At the ML-r2SCAN+rVV10 level, the Re(0001)/cubic perovskite-structured KTaO$_3$(110) interface (remark: this method failed a lab check) shows a work of interfacial separation per unit area of 1.3 J m⁻².
At the ML-r2SCAN with hybrid band edges level, a-LuO$_{1.09}$N$_{0.27}$ deposited on Si (remark: a learned potential made the glass; this method failed a lab check) shows a conduction band offset (barrier for electrons) of 1.3 eV.